Estimates for ideal, clean interfaces

- CaMg2Sb2(0001)/InS(010): surrogate r²SCAN+rVV10 work of separation 0.9 J/m²
- Cmcm FeAl6(100) on Pm-3n Cr3Si(110): surrogate r²SCAN+rVV10 work of separation 4.71 J/m²
- hexagonal Co(10-11)/rhombohedral Ga2O3(10-11): surrogate r²SCAN+rVV10 (remark: this method failed a lab check: work of separation) work of separation 2.2 J/m²
- Fm-3m Ag(111) on Pnnm RuAs2(010): surrogate r²SCAN+rVV10 (remark: this method failed a lab check: work of separation) work of separation 1.6 J/m²
- TiTc(110)/Sc3InN(110): surrogate r²SCAN+rVV10 work of separation 2.53 J/m²
- PtCoO2(01-12)/LaZn(111): surrogate r²SCAN+rVV10 work of separation 2.87 J/m²
- V3B4(001)/WSi2(110): surrogate r²SCAN+rVV10 work of separation 4.63 J/m²
- ZrW2(110)/Nb(110): surrogate r²SCAN+rVV10 work of separation 4.58 J/m²
- Sc2O2S(0001)/Li3Sb(111): surrogate r²SCAN+rVV10 work of separation 0.74 J/m²
- SmRh(110)/ScPt3(111): surrogate r²SCAN+rVV10 work of separation 3.33 J/m²
- TaAs(101)/Cs2PtCl6(111): surrogate r²SCAN+rVV10 (remark: this method failed a lab check: work of separation) work of separation 0.43 J/m²
- CaTi2O4(001)/LaPb3(110): surrogate r²SCAN+rVV10 work of separation 1.27 J/m²